Formula; Symmetry; Theory; Interband ε2 at 1.5 eV
Si2MoRh; Fm-3m; ML-DFT-r2SCAN; 11.5
Sn3Zn3CuPd2; P-62m; ML-DFT-r2SCAN; 36.2
In2BiTe3; C222; ML-r2SCAN+rVV10; 21.7
Ir2PdScB; P4/mmm; ML-DFT-r2SCAN; 23.1
Cu2Ga3B; Cmmm; ML-DFT-r2SCAN; 28.8
Ga3Co2La5; Cmcm; ML-DFT-r2SCAN; 26.8
TiPmC2; P63/mmc; ML-DFT-r2SCAN; 13.8
Ga3IrAg2; Cm; ML-DFT-r2SCAN; 25.0
TaNi2Zn; P4/mmm; ML-DFT-r2SCAN; 27.1
Ti4GeAsRh2; Pna21; ML-DFT-r2SCAN; 29.7
Pd3Sn4; C2/m; ML-DFT-r2SCAN; 27.5
Pt2Pd4Ir2Ce3; Pbcm; ML-DFT-r2SCAN; 31.5
Bi2Pd; Cmcm; ML-r2SCAN+rVV10; 32.7
Ir3Pr3O11; Pccn; ML-DFT-r2SCAN; 3.46
IrMgBaSi; P4/nmm; ML-DFT-r2SCAN; 14.7
V3Zr2Bi3; P4/mbm; ML-DFT-r2SCAN; 25.8